Surrogate-model predictions

Crystal, Method, Remark, Work of separation [J/m²]
SnO2-terminated BaSnO3(001)–CuZn(110) interface, ML-estimated r2SCAN+rVV10, this method failed a lab check: a work of adhesion's change between two substrates, 1.51
B-terminated VB2(0001)–Cd(0001) interface, ML-estimated r2SCAN+rVV10, "this method has passed no lab check, and failed one on pairs that react", 1.59
I-42d AgGaS2(101) on P-43n Ag3PO4(110), ML-estimated r2SCAN+rVV10, -, 0.81
Fddd TiGe2(111) on P-31c Ti3O(10-10), ML-estimated r2SCAN+rVV10, -, 3.25